Surrogate-model predictions

Compound; Method; Remark; Result
Im-3m W(111) on Pm-3m TiIr3(110); surrogate r2SCAN+rVV10; -; interface separation energy 6.6 J m⁻²
Pm-3n W(111) on R3m InSe(0001); surrogate r2SCAN+rVV10; this method failed a lab check: work of separation; interface separation energy 2.3 J m⁻²
I41/amd TiO2(112) on Pa-3 FeS2(100); surrogate r2SCAN+rVV10; -; interface separation energy 1.1 J m⁻²
TiAl(101)/CoSi(110) (FeSi type) interface; surrogate r2SCAN+rVV10; this method has passed no lab check, and failed one on pairs that react; work of interfacial separation per unit area 3.2 J m⁻²
Ir(111)/TaN(11−20) (ε-TaN structure) interface; surrogate r2SCAN+rVV10; this method has passed no lab check, and failed one on pairs that react; work of interfacial separation per unit area 2.5 J m⁻²
I4/mcm Mo5Ge3(110) on I4/mmm Mn2Au(001); surrogate r2SCAN+rVV10; -; interface separation energy 3.5 J m⁻²
Pm-3m YAg(110) on Pm-3n V3Sb(110); surrogate r2SCAN+rVV10; -; interface separation energy 3.3 J m⁻²
Dy(0001) (P63/mmc) deposited on BaMoO4(101) (I41/a); surrogate r2SCAN+rVV10; this method failed a lab check: work of separation; interface separation energy 1.6 J m⁻²
Ti2Se(010) (Pnnm) deposited on SrY2O4(100) (Pnma); surrogate r2SCAN+rVV10; this method failed a lab check: work of separation; interface separation energy 1.7 J m⁻²
MoO2(100) (P21/c) deposited on CuGaSe2(103) (I-42d); surrogate r2SCAN+rVV10; this method failed a lab check: work of separation; interface separation energy 1 J m⁻²
P63/mmc BaNiO3(10-10) on P63/mmc BaAgSb(0001); surrogate r2SCAN+rVV10; -; interface separation energy 1.1 J m⁻²
ZrO2(001) (P42/nmc) deposited on BaB2O4(11-20) (R3c); surrogate r2SCAN+rVV10; -; interface separation energy 1.2 J m⁻²
W(110)/ThO2(110) (fluorite type) interface; surrogate r2SCAN+rVV10; this method failed a lab check: a work of adhesion's change between two substrates; work of interfacial separation per unit area 1.5 J m⁻²
NbIr(110) (P4/mmm) deposited on Ru5Si3(110) (Pbam); surrogate r2SCAN+rVV10; -; interface separation energy 5.6 J m⁻²
V2AlC(0001) (P63/mmc) deposited on InTaO4(110) (P2/c); surrogate r2SCAN+rVV10; this method failed a lab check: work of separation; interface separation energy 2.7 J m⁻²
BaSnO3(100) (Pm-3m) deposited on Mg3NF3(100) (Pm-3m); surrogate r2SCAN+rVV10; -; interface separation energy 3.3 J m⁻²
NbRh3(100) (Pm-3m) deposited on Co(110) (Fm-3m); surrogate r2SCAN+rVV10; -; interface separation energy 4.6 J m⁻²
HfC(100) (Fm-3m) deposited on NbGe2(10-10) (P6222); surrogate r2SCAN+rVV10; -; interface separation energy 2.4 J m⁻²
Fd-3m YNi2(111) on Cmc21 Si2N2O(010); surrogate r2SCAN+rVV10; this method failed a lab check: work of separation; interface separation energy 3.5 J m⁻²
Nb6C5(11-1) (C2/m) deposited on Ir3Si4(100) (Pnma); surrogate r2SCAN+rVV10; -; interface separation energy 3.6 J m⁻²
Cmc21 Bi2SiO5(100) on P63/mmc WS2(0001); surrogate r2SCAN+rVV10; -; interface separation energy 0.3 J m⁻²
Ti(10-10) (P63/mmc) deposited on Bi2GeTe4(0001) (R-3m); surrogate r2SCAN+rVV10; this method failed a lab check: work of separation; interface separation energy 2.4 J m⁻²
Dy(10-10) (P63/mmc) deposited on Co2Si(101) (Pnma); surrogate r2SCAN+rVV10; -; interface separation energy 3.9 J m⁻²
CuInTe2(110) (I-42d) deposited on BaZrO3(110) (Pm-3m); surrogate r2SCAN+rVV10; -; interface separation energy 1 J m⁻²
ZrSi(010) (Cmcm) deposited on TbMg(100) (Pm-3m); surrogate r2SCAN+rVV10; -; interface separation energy 2.7 J m⁻²
Li(110) (Im-3m) deposited on SrGa4(103) (I4/mmm); surrogate r2SCAN+rVV10; -; interface separation energy 1.4 J m⁻²
I4/mcm CoSn2(101) on P-31c Ti3O(10-11); surrogate r2SCAN+rVV10; -; interface separation energy 3.4 J m⁻²
LiGa(111) (Fd-3m) deposited on Nb3Sn(111) (Pm-3n); surrogate r2SCAN+rVV10; -; interface separation energy 2.6 J m⁻²
Hf2Te(001) (C2/m) deposited on HfS3(001) (P21/m); surrogate r2SCAN+rVV10; this method failed a lab check: work of separation; interface separation energy 1.2 J m⁻²
PtSi(100) (Pnma) deposited on CsF(100) (Fm-3m); surrogate r2SCAN+rVV10; this method failed a lab check: work of separation; interface separation energy 0.6 J m⁻²
P63/mmc Mo2GaC(0001) on Pm-3m NbRh3(110); surrogate r2SCAN+rVV10; -; interface separation energy 5.1 J m⁻²
Pm-3m Ti3AlN(100) on Pmmm KAuO2(010); surrogate r2SCAN+rVV10; this method failed a lab check: work of separation; interface separation energy 0.3 J m⁻²